Properties predicted by machine learning for real and hypothetical materials

We ran ML-r²SCAN on non-crystalline Hf0.84Al0.12Si0.04OxNy (N/(N+O) = 0.09) (remark: a learned potential made the glass) and found that its static dielectric constant is 18.